ML-r²SCAN predicts that Mg and Zr on each other's sites in MgYZr2C4 (Imma, #74) (charge: 0) has a total energy change on exchanging the positions of two nearby atoms of 0.9 eV.
ML-r²SCAN gives Ga and Dy on each other's sites in dysprosium gallium garnet (Ia-3d, #230) (charge: 0) a total energy change on exchanging the positions of two nearby atoms of 2.8 eV.
ML-r²SCAN gives Co and Fe on each other's sites in FeCoSi (Pnma, #62) (charge: 0) a total energy change on exchanging the positions of two nearby atoms of 0.1 eV.
ML-r²SCAN gives Ir and Sr on each other's sites in SrLa4Zn3Ir (Pm, #6) (charge: 0) a total energy change on exchanging the positions of two nearby atoms of 2.5 eV.
ML-r²SCAN predicts that Pd and Mn on each other's sites in MnPd3Cu4 (Pmm2) (charge: 0) has a total energy change on exchanging the positions of two nearby atoms of 0.1 eV.
ML-r²SCAN predicts that La and Cu on each other's sites in LaCu3Al2 (Cmcm, #63) (charge: 0) has a total energy change on exchanging the positions of two nearby atoms of 3.3 eV.
ML-r²SCAN gives Mn and Si on each other's sites in YMnSi (P4/nmm, #129) (charge: 0) a total energy change on exchanging the positions of two nearby atoms of 2.8 eV.
ML-r²SCAN+rVV10 gives Ge and La on each other's sites in LaGeP2 (P21/m) (charge: 0) a total energy change on exchanging the positions of two nearby atoms of 3.3 eV.